Estimated by a model fitted to DFT

At the surrogate HSE06 level, Sn on Si's site next to interstitial Be in α-quartz SiO2 shows a binding energy (positive if they attract) (Sn_Si(0) + Be_i(0) → Sn_Si–Be_i(0)) of 2.16 eV.